Learned estimates of DFT results for materials that may not exist

* tantalum digermanide/zinc oxide (10-10) interface: ML-r2SCAN with HSE06 band edges (remark: this method failed a lab check) electron barrier -0.12 eV
* strontium monosilicide/indium arsenide (100) interface: ML-r2SCAN with HSE06 band edges (remark: this method failed a lab check) electron barrier -0.70 eV
* Ag on AlN(10-10): ML-r2SCAN with HSE06 band edges (remark: this method failed a lab check) electron barrier 3.10 eV
* TiCu2Al on CdTe(110): ML-r2SCAN with HSE06 band edges (remark: this method failed a lab check) electron barrier 0.00 eV
* RhPb/6H-SiC (0001) interface: ML-r2SCAN with HSE06 band edges (remark: this method failed a lab check) electron barrier 1.09 eV
* Nb3Ir on CdTe(110): ML-r2SCAN with HSE06 band edges (remark: this method failed a lab check) electron barrier -0.02 eV
* beryllium/6H-SiC (000-1) interface: ML-r2SCAN with HSE06 band edges (remark: this method failed a lab check) electron barrier 1.78 eV
* hafnium digermanide/silicon (100) interface: ML-r2SCAN with HSE06 band edges (remark: this method failed a lab check) electron barrier 0.32 eV
* PdSi on AlN(000-1): ML-r2SCAN with HSE06 band edges (remark: this method failed a lab check) electron barrier 2.29 eV
* MgRh/c-BN (110) interface: ML-r2SCAN with HSE06 band edges (remark: this method failed a lab check) electron barrier 2.69 eV
* WNi4 on diamond(111): ML-r2SCAN with HSE06 band edges (remark: this method failed a lab check) electron barrier 4.37 eV
* LaGa2 on Ge(111): ML-r2SCAN with HSE06 band edges (remark: this method failed a lab check) electron barrier 0.40 eV
* ScNi2Ga on c-BN(110): ML-r2SCAN with HSE06 band edges (remark: this method failed a lab check) electron barrier 2.75 eV
* nickel monoboride/InGaP₂ (110) interface: ML-r2SCAN with HSE06 band edges (remark: this method failed a lab check) electron barrier 0.80 eV
* NbNi₃/aluminum antimonide (001) interface: ML-r2SCAN with HSE06 band edges (remark: this method failed a lab check) electron barrier 1.03 eV
* ZrPt₃/Cd₂SeTe (001) interface: ML-r2SCAN with HSE06 band edges (remark: this method failed a lab check) electron barrier 0.13 eV